These calculated values have been blurred a little, so none is exact.

Evaluating the binding energy (positive if they attract) (Sr_La(-1) + Sr_La(-1) → Sr_La–Sr_La(-2)) for the (Sr_La + Sr_La) complex in rhombohedral perovskite lanthanum aluminate with approximate DFT-r2SCAN gives about 0.28 eV.
The approximate DFT-r2SCAN result for the binding energy (positive if they attract) (As_N(0) + Mn_Ga(+2) → As_N–Mn_Ga(+2)) of the (As_N + Mn_Ga) complex in gallium nitride is 1.35 eV.
We report the approximate DFT-HSE06 binding energy (positive if they attract) (P_In(0) + Sn_In(+1) → P_In–Sn_In(+1)) for the (P_In + Sn_In) complex in indium phosphide as 0.3 eV.
If approximate DFT-HSE06 is used for the (Hf_Zr + Nb_Zr) complex in monoclinic zirconia, the resulting binding energy (positive if they attract) (Fermi level at the host's own trapped hole's level) is -0.77 eV.
In the case of the (Ca_Al + Ga_Al) complex in aluminum nitride, the binding energy (positive if they attract) (Ca_Al(0) + Ga_Al(0) → Ca_Al–Ga_Al(0)) from approximate DFT-r2SCAN is about 0.2 eV.
In the case of the (F_O + V_O) complex in hexagonal lanthanum oxide (P-3m1, no. 164), the binding energy (positive if they attract) (F_O(+1) + v_O(0) → F_O–v_O(+1)) from approximate DFT-HSE06 is about -0.1 eV.
Q: What is the approximate DFT-r2SCAN binding energy (positive if they attract) (Ca_Al(0) + v_Al(+1) → Ca_Al–v_Al(+1)) for the (Ca_Al + V_Al) complex in sapphire (alumina) (remark: Ca_Al–v_Al(+1) can rearrange into a lower defect; a lower state of Ca_Al–v_Al(+1) may be missing; Ca_Al–v_Al can rearrange into a lower defect; the host may rearrange around v_Al(+1); v_Al can rearrange into a lower defect)? A: about 1.57 eV.
The approximate DFT-HSE06 functional places the binding energy (positive if they attract) (Fermi level at the conduction band's bottom) for the (Hf_Ge + H_i) complex in α-quartz germanium dioxide (remark: the host may rearrange around Hf_Ge–H_i(-1); the host may rearrange around H_i(-1)) at 0.74 eV.
The approximate DFT-r2SCAN value of the binding energy (positive if they attract) (S_Si(0) + F_i(+1) → S_Si–F_i(+1)) for the (S_Si + F_i) complex in silicon is 1.4 eV.
Our approximate DFT-HSE06 estimate of the binding energy (positive if they attract) (Fermi level at the conduction band's bottom) for the (Si_In + O_i) complex in bixbyite indium oxide (Ia-3, no. 206) is 1.4 eV.
